Calculated results with some random noise added

We ran approximate r2SCAN on N_O–V_O pair with charge +1 in TiO2 (anatase) (remark: The lowest form's or the saddle's largest moves, in the smaller cell and then in HSE06, add up to over 0.8 Å, so HSE06's value is less sure) and found that its migration barrier (along [0 1 0]) is 1.69 eV.
We ran approximate r2SCAN on Y_Hf + V_Hf complex carrying total charge -5 in HfO2 (monoclinic) (remark: The guest and the vacancy have formal charges of one sign, so they may repel, and be kept together only by the definition) and found that its migration energy (along [0 0 1]) is 2.47 eV.
When the Fe interstitial [+2] in SnO2 in P42/mnm (rutile, unpaired electrons: 4) is calculated with approximate r2SCAN (remark: In r2SCAN, at the highest saddle, a mostly filled level lies 0.29 eV above the host's conduction edge, so with that method's gap the defect may not hold this charge there), the long-range migration barrier (along [0 0 1]) is 0.59 eV.
When vacancy-mediated ruthenium diffusion in Al in Fm-3m (fcc, on Al's site, paired with a vacancy of Al) is calculated with approximate r2SCAN, the migration barrier (in all three dimensions) is 2 eV.
We ran approximate r2SCAN on C migration by the interstitial mechanism in CaF2 in Fm-3m (fluorite-type, charge -2, unpaired electrons: 2) (remark: In r2SCAN a form with the displaced host atom further from the guest, or the host further rearranged, lies up to 0.3 eV below the lowest compact form) and found that its hopping barrier for long-range diffusion (within the (1 1 1) plane) is 0.35 eV.
When Zn-site Sn with an adjacent Zn vacancy in the 0 charge state in zinc-blende ZnS is calculated with approximate HSE06, the migration barrier (in all three dimensions) is 2.17 eV.
We ran approximate r2SCAN on Hf on Ga moving with a neighbouring V_Ga carrying total charge -2 in GaSb in F-43m (zinc-blende) (remark: At the lowest form or the saddle a carrier is only weakly bound, and spreads over much of the supercell) and found that its migration enthalpy (in all three dimensions) is 1.97 eV.
We ran approximate r2SCAN on the interstitial Mg atom carrying total charge +2 in 3C-SiC and found that its kinetic barrier to long-range diffusion (in all three dimensions) is 2.77 eV.
We ran approximate r2SCAN on In interstitial with charge +1 in WSe2 in P63/mmc (bulk 2H) (remark: r2SCAN's barrier changed by -0.24 eV from the smaller supercell to the larger, so it may not be converged in the cell's size) and found that its diffusion barrier (within the (0 0 1) plane) is 1.3 eV.
We ran approximate HSE06 on cobalt migration by the interstitial mechanism in Y2O3 in Ia-3 (bixbyite, charge +1, unpaired electrons: 2) and found that its migration barrier (in all three dimensions) is 1.34 eV.
We ran approximate r2SCAN on S_int, q = 0 in Si3N4 (β-phase) and found that its activation energy for migration (along [0 0 1]) is 0.91 eV.
We ran approximate r2SCAN on substitutional Re on the Ti sublattice diffusing with a Ti vacancy in TiN in Fm-3m (rock-salt) and found that its migration barrier (in all three dimensions) is 3.66 eV.
When Ag interstitial in charge state 0 in orthorhombic Si2N2O (unpaired electrons: 1) is calculated with approximate HSE06, the migration energy (along [0 0 1]) is 0.61 eV.
We ran approximate r2SCAN on Zn on interstitial sites with charge +2 in Al2O3 (corundum) and found that its migration barrier (in all three dimensions) is 1.97 eV.
When migration of interstitial sulfur in BeO in P63mc (wurtzite, charge -2) is calculated with approximate r2SCAN, the migration enthalpy (in all three dimensions) is 3.96 eV.
When Ta_Co bound to a nearest-neighbour Co vacancy in fluorite-type CoSi2 is calculated with approximate r2SCAN, the migration barrier (in all three dimensions) is 2.48 eV.